Q: What does ML-r²SCAN+rVV10 with HSE06 band edges give for a MgWO4(010)/CuBSe2(103) heterostructure?
A: The band offset VBM(MgWO4) − VBM(CuBSe2) is -3.0 eV.

Q: What does ML-r²SCAN+rVV10 with HSE06 band edges give for a monoclinic Al2O3(100)/TiPtGe(110) heterostructure?
A: The band offset VBM(Al2O3) − VBM(TiPtGe) is -3.9 eV.

Q: What does ML-r²SCAN+rVV10 with HSE06 band edges give for F-43m ZnSe(100) on I4/mmm Sr3Ti2O7(001)?
A: The band offset VBM(ZnSe) − VBM(Sr3Ti2O7) is 1.6 eV.

Q: What does ML-r²SCAN+rVV10 with HSE06 band edges give for P63/mmc GaS(0001) on P4/nmm PbBrF(001), fit 2?
A: The band offset VBM(GaS) − VBM(PbBrF) is 1.6 eV.